# Approximate values from a learned model for known or invented materials (not calculations)

When Ba6Sr6Ca5GaCu5Si [R-3m] is calculated with ML-DFT (r2SCAN), the unscreened Drude ħω_p is 1.61 eV.
When CuFeV4O12 [C2] is calculated with ML-r²SCAN+U, the E(VB) − E(VB−1) in the spin channel of the valence-band maximum is 0.086 eV.
We ran ML-r²SCAN+U on Y3LuTa4Pt4O24 [Fm-3] and found that its Poisson ratio is 0.290.
We ran ML-DFT (r2SCAN) on ScNb6Sn5 [R-3m] and found that its −Re(ε)/Im(ε) at a wavelength of 633 nm is 0.00.
We ran ML-DFT (r2SCAN) on Rb4BPSe6 [P4/mmm] and found that its Fröhlich polaron coupling constant for holes is 5.0.
When LiBa2GaO4 [P21/m] is calculated with ML-r²SCAN+rVV10 shifted to the HSE06 gap, the refractive index n (λ = 589 nm) is 1.90.
We ran ML-DFT (r2SCAN) on Hf12ZrC6N6 [C2/m] and found that its average volume per atom is 12.3 Å3/atom.
We ran ML-DFT (r2SCAN) on RaZn2(BO3)2 [P212121] and found that its maximum piezoelectric strain constant in shear is 8.6 pC/N.
When ScZn4In [F-43m] is calculated with ML-DFT (r2SCAN), the transverse sound velocity is 1.80 km/s.
We ran ML-DFT (PBEsol) on Pu6Zn3B2Ir8 [R-3m] and found that its average volume per atom is 16.6 Å3/atom.
We ran ML-DFT (r2SCAN) on RbGaAs2O7 [P-1] (at T = 300 K) and found that its frequency at 90% cumulative lattice thermal conductivity is 315 cm^-1.
We ran ML-r²SCAN + SOC on Dy2MgS4 [Cmc21] and found that its coefficient α of the linear-in-k spin splitting in the conduction band is 0.0604 eV Å.